Approximate values from a learned model (not first-principles results).

CsAgO(100) on an YBO₃(100) substrate
functional: ML-r2SCAN+rVV10
remark: this method failed a lab check
work of separation: 0.98 J/m²

Re/GaN(0001̄) Schottky contact
functional: ML-r2SCAN with HSE06 band edges
remark: this method failed a lab check
electron barrier: 0.84 eV

interface of BaₓPb₁₋ₓZrO₃ (x = 0.5) with BaTiO₃, strained to BaZr₀.₇₅Sn₀.₂₅O₃ (001)
functional: an ML model of a dielectric-dependent hybrid + SOC
remark: this method failed a lab check
electron barrier from the first layer into the second: -1.56 eV

P in Co at 500 K
functional: ML-r2SCAN
free energy of segregation to grain boundaries: -0.89 eV

HfSiS(001) on a BaBr₂(001) substrate
functional: ML-r2SCAN+rVV10
remark: this method failed a lab check
work of separation: 0.31 J/m²

interface of InAs with In₀.₂₅Al₀.₇₅As₀.₁₈₇₅Sb₀.₈₁₂₅, strained to GaSb (110)
functional: ML-HSE06 + SOC
remark: this method failed a lab check
hole barrier from the first layer into the second: -0.28 eV

CaNa₂GeS₄ (I4̄2m, no. 121)
functional: ML-r2SCAN
shear modulus: 13.2 GPa

ordered Sc₀.₅In₁.₅Si₂CN₆ (P2₁2₁2₁, no. 19)
functional: ML-r2SCAN, quasi-harmonic to first order
mean linear thermal expansion at 300 K by r2SCAN: 3.2 10⁻⁶/K

a-HfO2–GeO2 (88 mol% HfO2, 12 mol% GeO2)
functional: ML-r2SCAN with HSE06's shift
remark: a learned potential made the glass; this method failed a lab check
predicted Tauc gap: 5.36 eV

Fm-3m LaTe(100) on F-43m VFeSb(110)
functional: ML-r2SCAN+rVV10 with HSE06 band edges
remark: this method failed a lab check
electron barrier: 0.68 eV

ZnScCrS₄ (Imma, no. 74), at 300 K
functional: ML-r2SCAN+rVV10
isotopically pure lattice thermal conductivity: 12.6 W/(m K)

Li₂SrGeS₄ (I4̄2m, no. 121), at 300 K
functional: ML-r2SCAN
isotopically pure lattice thermal conductivity: 3.5 W/(m K)

interface of MgS₁₋ₓTeₓ (x = 0.375) with InAs₁₋ₓPₓ (x = 0.75), strained to InP (001)
functional: ML-HSE06 + SOC
remark: this method failed a lab check
electron barrier from the first layer into the second: -1.08 eV

AgZnAl₄ (P6₃/mmc, no. 194)
functional: ML-r2SCAN
energy of formation: 0.05 eV/atom

Sr₃GeO(010) contacted by HfTe₃(001)
functional: ML-r2SCAN+rVV10 with HSE06 band edges
remark: this method failed a lab check
electron barrier: 0.82 eV

Fe₅CuMo₃W₃O₂₁ (P1̄, no. 2)
functional: ML-r2SCAN+U
shear modulus: 64 GPa

Co₃Al₃V₂O₁₆ (P1, no. 1)
functional: ML-r2SCAN+U
mean electron mass: 22.4 m_e

Ta₃Sb/ZrO₂ gate stack, with 4.5 O/nm² at the interface
functional: ML-r2SCAN
remark: a learned potential made the glass
unrelaxed work of separation: 2.78 J/m²

La₃In₄Ga₂ (C2/m, no. 12)
functional: ML-r2SCAN
plasma frequency: 3.03 eV

Ba₆FeRh₃O₁₂ (R32, no. 155)
functional: ML-r2SCAN+U
shear modulus: 51 GPa

InGeN₂(010) surface (Pna2₁, no. 33)
functional: ML-r2SCAN+rVV10
surface energy: 1.23 J/m2

C₁₈H₂₀CuP₄O₆ (P1̄, no. 2)
functional: ML-r2SCAN+rVV10
bulk modulus: 13.7 GPa

ScPd on AlN(0001)
functional: ML-r2SCAN
interface energy: 1.52 J/m²

AgPbPtTe₃ (Pnma, no. 62)
functional: ML-HSE06
predicted band gap: 0.00 eV

AgSn₂BO₄ (I4̄2m, no. 121), neutral point defect V_O, O-rich
functional: ML-r2SCAN+rVV10
defect formation energy: 4.16 eV

Be₂HfGeTe₆ (P2₁/m, no. 11)
functional: ML-r2SCAN+rVV10
energy of formation: -0.43 eV/atom

Ti₀.₉Sm₀.₁O₁.₁₉N₀.₅₁ on top of 1L MoTe₂
functional: ML-r2SCAN with hybrid band edges
remark: a learned potential made the glass; this method failed a lab check; 4f levels left out
electron barrier: 0.10 eV

amorphous SnGaZrInOx (Sn:Ga:Zr:In = 37:30:17:16)
functional: ML-r2SCAN+rVV10
remark: a learned potential made the glass
formation energy: -2.16 eV/atom

La₂NiF (Ia3̄, no. 206)
functional: ML-r2SCAN
plasma frequency: 2.32 eV

Ti₃C₂Cl₂ contact to 1L WSSe (Se side down)
functional: ML-r2SCAN+rVV10
unrelaxed work of separation: 0.29 J/m²

MgO(100)/KCl(100) heterointerface, lattice match 2
functional: ML-r2SCAN+rVV10 with HSE06 band edges
valence offset (film less substrate): 1.28 eV

W₂B(101) (CuAl2 structure)–NiAl(110) interface
functional: ML-r2SCAN+rVV10
remark: this method failed a lab check
work of separation: 4.05 J/m²